# Surrogate-model predictions for materials that may not exist (not simulated directly)

Task: estimate the ML-r²SCAN+U+rVV10 shifted to the HSE06 gap result for TlRaCBr₄ (C2/m).
Answer: α at 589 nm (direct transitions only) 0.0 per μm